In2Mg4S9 (10-10) (space group P-3c1, #165) by ML-r2SCAN+rVV10 → IP 5.70 eV